Approximate values from a learned model for materials that may not exist (not calculations)

## amorphous Hf0.54Al0.34B0.12O1.77
ML-DFT (r2SCAN) results
remark: a learned potential made the glass
static relative permittivity ε_r: 13.9

## Fe4Pd5Pt4 [I4/m, No. 87]
ML-DFT (r2SCAN) results
plasma energy ħω_p: 4.25 eV

## MgTl2SnAs6P4 [I-42m, No. 121]
ML-r²SCAN+rVV10 results
remark: without LO-TO splitting
maximum zone-center phonon frequency (no LO-TO splitting): 406 cm⁻¹

## La2ThS5 [Immm, No. 71]
ML-DFT (r2SCAN) results
shear elastic modulus: 32.7 GPa

## a-SiO2/(Nb,Pb)O_x/a-HfO2 (Nb:Pb = 75:25 in the interlayer)
ML-DFT (r2SCAN) results
remark: a learned potential made the glass; this method failed a lab check; the HfO2 is largely crystalline
ΔVt: -0.364 V

## amorphous In0.32Zn0.27Zr0.25Bi0.16O1.49
ML-r²SCAN+rVV10 results
remark: a learned potential made the glass
ΔE_f: -2.24 eV per atom

## amorphous C-H-Si-N (17 at.% H, 15 at.% Si and 12 at.% N, balance C, mass density 2.441 g cm⁻³)
ML-r²SCAN+rVV10 results
remark: a learned potential made the glass
ΔE_f: 0.08 eV per atom

## ScIrBi [P-62m, No. 189]
ML-DFT (PBEsol) results
incompressibility: 130 GPa